Surrogate-model predictions

Crystal; Theory; Remark; Result
tetragonal TaP(001)/tetragonal ZrH2(112); estimated r2SCAN+rVV10; -; work of interfacial separation 4.06 J/m²
NaTl-type LiGa(110)/C15 HfMo2(110); estimated r2SCAN+rVV10; -; work of interfacial separation 3.02 J/m²
β-Ta2N(0001)/cubic ScPt(110); estimated r2SCAN+rVV10; -; work of interfacial separation 3.72 J/m²
orthorhombic Y3GaO6(110)/monoclinic ZrS3(001); estimated r2SCAN+rVV10; -; work of interfacial separation 0.49 J/m²
β-W(111)/hexagonal GaS(0001); estimated r2SCAN+rVV10; this method failed a lab check: work of separation; work of interfacial separation 1.82 J/m²
Pm-3m HoHg(100) on Pm-3m HfIr3(100); estimated r2SCAN+rVV10; -; work of interfacial separation 4.46 J/m²
trigonal NiTe2(0001)/orthorhombic AuSn4(001); estimated r2SCAN+rVV10; -; work of interfacial separation 0.69 J/m²
Rh(111)/Ta2O5(111); estimated r2SCAN+rVV10; this method failed a lab check: a work of adhesion's change between two substrates; work of separation (WoS) 1.34 J/m²